Estimates for ideal, clean interfaces

ML-estimated r2SCAN+rVV10 gives tetragonal TaAs(103) on trigonal Ta2C(0001) a work of separation of 3.83 J/m².

ML-estimated r2SCAN+rVV10 gives C40 TaGe2(10-11) on L10 NbIr(101) a work of separation of 3.55 J/m².

ML-estimated r2SCAN+rVV10 gives the Y-terminated YB2(11−21)–Y(0001) interface (remark: this method has passed no lab check, and failed one on pairs that react) a work of separation of 1.9 J/m².

ML-estimated r2SCAN+rVV10 predicts that the Ni2B(112)–TiAl(101) interface (remark: this method has passed no lab check, and failed one on pairs that react) has a work of separation of 4.41 J/m².

ML-estimated r2SCAN+rVV10 predicts that Fm-3m ScS(100) on P4/mmm FePd(101) has a work of separation of 1.95 J/m².

ML-estimated r2SCAN+rVV10 gives tetragonal Mo5Si3(100) on B20 PdGa(100) a work of separation of 3.54 J/m².

ML-estimated r2SCAN+rVV10 gives Pm-3m NdCd(111) on P63/mmc Tm(0001) a work of separation of 2.21 J/m².

ML-estimated r2SCAN+rVV10 predicts that hexagonal Mn5Ge3(10-10) on hexagonal MnBi(10-10) has a work of separation of 1.47 J/m².